Estimates for ideal, clean interfaces

According to ML-predicted r²SCAN+rVV10, hexagonal Tc(101̄1)/perovskite NdRhO₃(100) (remark: this method failed a lab check: work of separation) has an interfacial work of separation of 3.72 J/m2.

According to ML-predicted r²SCAN+rVV10, P6/mmm TiB2(10-12) on Pm-3m TbHg(110) has an interfacial work of separation of 3.05 J/m2.

At the ML-predicted r²SCAN+rVV10 level, monoclinic TaSb₂(001)/hexagonal BN(0001) (remark: this method failed a lab check: work of separation) shows an interfacial work of separation of 0.37 J/m2.

According to ML-predicted r²SCAN+rVV10, TaC(110) (rock salt structure) with a CuPd(110) overlayer (remark: this method has passed no lab check, and failed one on pairs that react) has an interfacial work of separation of 3.96 J/m2.

At the ML-predicted r²SCAN+rVV10 level, hexagonal Ru(0001)/cubic Ca₃SnO(110) (remark: this method failed a lab check: work of separation) shows an interfacial work of separation of 1.71 J/m2.

At the ML-predicted r²SCAN+rVV10 level, Pm-3m CsPbCl3(100) on P4/nmm Ba2OTe(001) shows an interfacial work of separation of 0.41 J/m2.

At the ML-predicted r²SCAN+rVV10 level, Rh(001) on Ru-ended RuSi(111) (caesium chloride structure) (remark: this method has passed no lab check, and failed one on pairs that react) shows an interfacial work of separation of 4.11 J/m2.

According to ML-predicted r²SCAN+rVV10, B2 VTc(110)/rhombohedral BiAlO₃(112̄0) (remark: this method failed a lab check: work of separation) has an interfacial work of separation of 3.42 J/m2.

At the ML-predicted r²SCAN+rVV10 level, cubic TaC(100)/tetragonal MnO₂(100) (remark: this method failed a lab check: work of separation) shows an interfacial work of separation of 2.11 J/m2.

According to ML-predicted r²SCAN+rVV10, P4/mmm Ba2Nb5O9(001) on Pm-3m RuAl(110) has an interfacial work of separation of 2.17 J/m2.

According to ML-predicted r²SCAN+rVV10, rock-salt InTe(111)/hexagonal VB₂(101̄1) has an interfacial work of separation of 1.37 J/m2.

At the ML-predicted r²SCAN+rVV10 level, rhombohedral MoB₂(101̄4)/δ-NbN(100) shows an interfacial work of separation of 2.85 J/m2.

At the ML-predicted r²SCAN+rVV10 level, cubic NiAl(110)/cubic C(110) (remark: this method failed a lab check: work of separation) shows an interfacial work of separation of 3.88 J/m2.

At the ML-predicted r²SCAN+rVV10 level, P21/c TaON(100) on I-4 ZnGa2S4(100) shows an interfacial work of separation of 0.81 J/m2.

At the ML-predicted r²SCAN+rVV10 level, TaN(101̄0) (P6̄m2)/tetragonal Mn₂Au(001) shows an interfacial work of separation of 2.7 J/m2.

According to ML-predicted r²SCAN+rVV10, rock-salt NdTe(100)/pyrite-type RuTe₂(100) (remark: this method failed a lab check: work of separation) has an interfacial work of separation of 1.16 J/m2.

According to ML-predicted r²SCAN+rVV10, P-3m1 BaMg2Sb2(0001) on P-3m1 PtS2(0001) has an interfacial work of separation of 0.56 J/m2.

According to ML-predicted r²SCAN+rVV10, P-62m Pd2Ge(10-10) on P-3m1 SrMg2Bi2(10-11) (remark: this method failed a lab check: work of separation) has an interfacial work of separation of 1.42 J/m2.

At the ML-predicted r²SCAN+rVV10 level, rhombohedral Ni₃S₂(011̄2)/cubic InP(110) (remark: this method failed a lab check: work of separation) shows an interfacial work of separation of 1.42 J/m2.

According to ML-predicted r²SCAN+rVV10, hcp Lu(0001)/cubic CdS(100) (remark: this method failed a lab check: work of separation) has an interfacial work of separation of 2.74 J/m2.

At the ML-predicted r²SCAN+rVV10 level, cubic ThN(110)/bcc Mo(110) shows an interfacial work of separation of 3.12 J/m2.

At the ML-predicted r²SCAN+rVV10 level, trigonal Co₂AlSi₂(112̄0)/CsCl-type HoHg(111) shows an interfacial work of separation of 2.63 J/m2.

At the ML-predicted r²SCAN+rVV10 level, hexagonal WB₂(0001)/tetragonal FePt(001) shows an interfacial work of separation of 6.32 J/m2.

At the ML-predicted r²SCAN+rVV10 level, Cmcm BaPd(010) on P4/nmm NdOCl(001) (remark: this method failed a lab check: work of separation) shows an interfacial work of separation of 0.39 J/m2.

At the ML-predicted r²SCAN+rVV10 level, tetragonal Ti₄O₅(001)/fcc Ag(100) shows an interfacial work of separation of 1.5 J/m2.

At the ML-predicted r²SCAN+rVV10 level, cubic K₂PdCl₆(111)/trigonal Ac₂O₃(0001) shows an interfacial work of separation of 1.86 J/m2.

At the ML-predicted r²SCAN+rVV10 level, tetragonal Hf₃Te₂(001)/monoclinic TaSb₂(101̄) shows an interfacial work of separation of 0.4 J/m2.

According to ML-predicted r²SCAN+rVV10, cubic NbC(100)/cubic LaH₂(111) has an interfacial work of separation of 1.58 J/m2.

At the ML-predicted r²SCAN+rVV10 level, hcp Lu(101̄0)/InSe(0001) (P6₃/mmc) (remark: this method failed a lab check: work of separation) shows an interfacial work of separation of 2.34 J/m2.

At the ML-predicted r²SCAN+rVV10 level, cubic LuMg(111)/rhombohedral MgB₉N(0001) (remark: this method failed a lab check: work of separation) shows an interfacial work of separation of 3.2 J/m2.

According to ML-predicted r²SCAN+rVV10, Cmmm BiTi8O7(010) on P4/mmm NbRu(101) has an interfacial work of separation of 3.01 J/m2.

According to ML-predicted r²SCAN+rVV10, bcc Mo(110)/zinc-blende ZnTe(110) (remark: this method failed a lab check: work of separation) has an interfacial work of separation of 1.99 J/m2.